Formula & Symmetry & Case & Functional & Remark & Result \\
\hline
sodium aluminum sulfide NaAlS$_{2}$ & I$\bar{4}$2d & tantalum replacing sodium (TaNa), in the growth limit that most favours this defect & ML-r²SCAN with HSE06 band edges & further charges may be stable & ΔH$_{f}$ (E$_{F}$ = E$_{VBM}$ + E$_{g}$/2) 2.81 eV \\
RbNa$_{2}$SbO$_{4}$ & I$\bar{4}$2m & - & ML-r²SCAN+rVV10 & - & conduction-band effective mass 0.46 mₑ \\